According to ML-DD-RSH-CAM, a N atom occupying a Se lattice site in rhombohedral B4Se (space group R-3m) (remark: further charges may be stable) has a (-/0) acceptor level above the valence band of 1.1 eV.

At the ML-r2SCAN+rVV10 level, glassy La2O3–Sc2O3 (75 mol% La2O3, 25 mol% Sc2O3) (remark: a learned potential made the glass) shows a Young's modulus of 86 GPa.

According to ML-r2SCAN+rVV10 with HSE06 band edges, the tetragonal AgAlSe2(101)/rhombohedral SnSb2Te4(0001) heterointerface has a band offset VBM(AgAlSe2) − VBM(SnSb2Te4) of -0.9 eV.

At the ML-r2SCAN+U level, the (11-20) surface plane of rhombohedral CaCo3Ti4O12 (space group R3) shows an ionisation energy of 6.1 eV.

At the ML-r2SCAN+rVV10 level, the orthorhombic LaRh(001)/α-BaCu2Se2(001) interface (remark: this method failed a lab check) shows a work per unit area to separate the interface into two free surfaces of 2.3 J/m2.

According to ML-r2SCAN meta-GGA, the (010) surface of Na2HfSe3 (space group C2/m) has a surface formation energy of 0.5 J/m2.

At the ML-r2SCAN+rVV10 level, glassy In14Ge43S43 (at.%) (remark: a learned potential made the glass) shows a material density of 4.3 g cm⁻³.

According to ML-r2SCAN meta-GGA, the (013) surface of AuTaOs (space group Imma) has a vacuum work function of 4.7 eV.

At the ML-r2SCAN+U+rVV10 level, the (011) surface of VW2O6 (space group Pmn21) shows a surface formation energy of 1.6 J/m2.

According to ML-r2SCAN with HSE06 band edges, a Sc5Pb3/GaAs(001) Schottky contact (remark: this method failed a lab check) has an electron injection barrier of 0.3 eV.

According to ML-r2SCAN meta-GGA, monoclinic CaZnF4 (space group P21/c) has an electron band mass of 0.6 m₀.

At the ML-r2SCAN meta-GGA level, tetragonal Mn5Al2Ge (space group I4/mmm) shows an estimated bandgap energy of 0.0 eV.

According to ML-r2SCAN+rVV10, the ZrO2-terminated BaZrO3(001) (cubic perovskite type)–Pt3Sn(111) interface (remark: this method failed a lab check) has a reversible work per unit area to separate the interface into two free surfaces of 1.2 J/m2.

According to ML-r2SCAN meta-GGA, glassy Ge31Te12Se57 (at.%) (remark: a learned potential made the glass) has a dielectric constant κ (static) of 10.

At the ML-r2SCAN+rVV10 with HSE06 band edges level, the cubic ScPt(110)/α-CaF2(111) contact, lattice match 4 (remark: this method failed a lab check) shows an electron injection barrier of 2.4 eV.

According to ML-r2SCAN meta-GGA, KSr12Si4O18(SeO4)2F (space group R-3m) has an electron band mass of 0.7 m₀.

At the ML-r2SCAN+rVV10 level, Cu(001) on AlF3(11−20) (rhombohedral trifluoride structure) (remark: this method failed a lab check) shows a reversible work per unit area to separate the interface into two free surfaces of 0.3 J/m2.

At the ML model of the study of adsorption in HSE06 (starting from r2SCAN's structures) level, the (100) surface plane of tetragonal Ca2MgZnN (space group P4/mmm) shows an E_ads(H) from HSE06 of -0.8 eV.

At the ML-r2SCAN meta-GGA level, glassy ZnO–Ga2O3–HfO2 (77.8 mol% ZnO, 11.1 mol% Ga2O3, 11.1 mol% HfO2) (remark: a learned potential made the glass) shows a dielectric constant κ (static) of 13.

According to ML-r2SCAN meta-GGA, a Sc3CoC4/BeTe(001) Schottky contact has an areal energy density of the interface of -0.1 J/m2.

At the ML-r2SCAN meta-GGA level, the (105) surface plane of tetragonal Sr4In2N (space group I41/amd) shows a vacuum work function of 2.6 eV.

According to ML-r2SCAN meta-GGA, orthorhombic Sc3Zn3Ni3Pd3Au2 (space group Pmm2) has a shear modulus μ of 43 GPa.

At the ML-HSE06 with spin–orbit coupling level, an AlGaAs (Al fraction 0.0625)/InAlP (In fraction 0.8125) heterostructure, pseudomorphic on InP(001) (remark: this method failed a lab check) shows a band offset VBM(Al0.0625Ga0.9375As) − VBM(In0.8125Al0.1875P) of 0.6 eV.

At the ML-r2SCAN+rVV10 level, the CuBiP2Se6 homobilayer (parent space group 148) (remark: this method failed a lab check) shows an energy per unit area required to separate the layers of 0.27 J/m2.

According to ML-r2SCAN with HSE06's shift, glassy TeO2–Bi2O3–BaO (77.2 mol% TeO2, 8.7 mol% Bi2O3, 14.1 mol% BaO) (remark: a learned potential made the glass; this method failed a lab check) has an estimated E_g (Tauc) of 3.6 eV.

At the ML-r2SCAN+rVV10 level, amorphous Te63B23Si14 at 2.128 g/cm³ (remark: a learned potential made the glass) shows a Young's modulus of 29 GPa.

At the ML-r2SCAN meta-GGA level, Cu in dilute solid solution in fcc Pt shows a solution energy E_sol (elemental solute reference) of -0.4 eV.

At the ML-r2SCAN meta-GGA level, amorphous B oxynitride with 70% N (remark: a learned potential made the glass) shows a dielectric constant κ (static) of 5.4.

According to ML-HSE06 hybrid DFT, a vanadium atom occupying a Sn lattice site in tetragonal TiSnO4 (space group I41md) (remark: further charges may be stable) has a (-/0) acceptor level above the valence band of 2.3 eV.

At the ML-r2SCAN+rVV10 level, the (0001) surface plane of trigonal Cs4Cu6S5 (space group P31m) shows a surface formation energy of 0.2 J/m2.

According to ML-r2SCAN meta-GGA, tetragonal Os5NiZn4 (space group P4/mmm) has a B_0 of 246 GPa.

According to ML-r2SCAN with HSE06 band edges, a Ni4B3/ZnO(0001) Schottky contact (remark: this method failed a lab check) has an electron injection barrier of -0.3 eV.